Surrogate-model predictions

Formula; Theory; Remark; Work of separation W_sep [J/m2]
Cu (110) (Fm-3m) with a TiAl (001) (P4/mmm) overlayer; ML-estimated r2SCAN+rVV10; -; 4.06
Pa-3 PdAs2(100) on P4/mmm Ba2Nb5O9(001); ML-estimated r2SCAN+rVV10; -; 1.44
YB2 (10-11) (P6/mmm) with a W2C (111) (Pbcn) overlayer; ML-estimated r2SCAN+rVV10; -; 3.68
Ru (10-11) (P63/mmc) with a Nb2C (100) (Pnma) overlayer; ML-estimated r2SCAN+rVV10; -; 4.42
Pnma Sb2S3(100) on Pbca ZnAs(010); ML-estimated r2SCAN+rVV10; -; 0.31
LiGa (110) (Fd-3m) with a Sn (100) (I41/amd) overlayer; ML-estimated r2SCAN+rVV10; -; 1.14
Pd (111) coating on HfGeO4 (112); ML-estimated r2SCAN+rVV10; this method failed a lab check: a work of adhesion's change between two substrates; 1.6
NbAs2 (20-1) (C2/m) with a LaSn3 (111) (Pm-3m) overlayer; ML-estimated r2SCAN+rVV10; -; 1.63
Pt (111) coating on VB (111); ML-estimated r2SCAN+rVV10; this method has passed no lab check, and failed one on pairs that react; 4.87
WB2 (0001) (P63/mmc) with a TmTl (111) (Pm-3m) overlayer; ML-estimated r2SCAN+rVV10; -; 3.3
Pd (111) coating on ThO2 (111); ML-estimated r2SCAN+rVV10; this method failed a lab check: a work of adhesion's change between two substrates; 1.31
Ba(110) on Ca-ended CaSnO3(010) (orthorhombic perovskite structure); ML-estimated r2SCAN+rVV10; this method failed a lab check: a work of adhesion's change between two substrates; 0.96
Fd-3m Lu2Sn2O7(110) on P42/nmc HfO2(100); ML-estimated r2SCAN+rVV10; -; 2.04
Fm-3m PrH2(110) on Pm-3m AuZn(100); ML-estimated r2SCAN+rVV10; -; 1.95
TiNiSn (110) (F-43m) with a SnF4 (001) (I4/mmm) overlayer; ML-estimated r2SCAN+rVV10; -; 1.22
C2/c Pd5B2(100) on Pmmn RuB2(110); ML-estimated r2SCAN+rVV10; -; 3.5
NbSe3 (001) (P21/m) with a Hf3Si2 (110) (P4/mbm) overlayer; ML-estimated r2SCAN+rVV10; -; 4.06
P213 RhSi(110) on Pa-3 CuS2(110); ML-estimated r2SCAN+rVV10; -; 1.59
V5Si3 (101) (I4/mcm) with an Ir (111) (Fm-3m) overlayer; ML-estimated r2SCAN+rVV10; -; 5.54
Ti3Ge (110) (I-4) with a TaN (11-20) (P-6m2) overlayer; ML-estimated r2SCAN+rVV10; -; 4.07
Pm-3m ZrRh3(100) on I4/mmm Bi2O2Te(101); ML-estimated r2SCAN+rVV10; this method failed a lab check: work of separation; 2.42
C2/c Y2GeO5(20-1) on F-43m CdTe(110); ML-estimated r2SCAN+rVV10; -; 0.57
K (110) coating on MoSi-terminated Mo3Si (001); ML-estimated r2SCAN+rVV10; this method has passed no lab check, and failed one on pairs that react; 1.07
CaO2 (001) (I4/mmm) with a ZnCO3 (10-14) (R-3c) overlayer; ML-estimated r2SCAN+rVV10; -; 0.41
Sb2S3 (101) (Pnma) with a Si (110) (Fd-3m) overlayer; ML-estimated r2SCAN+rVV10; -; 1.34
GaN (11-20) (P63mc) with a LaMg3 (100) (Fm-3m) overlayer; ML-estimated r2SCAN+rVV10; this method failed a lab check: work of separation; 2.58
BaGeF6 (11-20) (R-3m) with a RuO2 (110) (P42/mnm) overlayer; ML-estimated r2SCAN+rVV10; this method failed a lab check: work of separation; 0.95
RuAl (110) coating on V-terminated V3Si (001); ML-estimated r2SCAN+rVV10; this method has passed no lab check, and failed one on pairs that react; 4.21
TaIr3 (111) (Pm-3m) with a Rh (100) (Fm-3m) overlayer; ML-estimated r2SCAN+rVV10; -; 5.33
P4/nmm LaCuOS(101) on I41/amd ZrSiO4(110); ML-estimated r2SCAN+rVV10; -; 0.76
I-4 Ni3P(110) on P4/mmm NbRu(101); ML-estimated r2SCAN+rVV10; -; 3.91
YRh2 (110) (Fd-3m) with an YH2 (110) (Fm-3m) overlayer; ML-estimated r2SCAN+rVV10; -; 2.81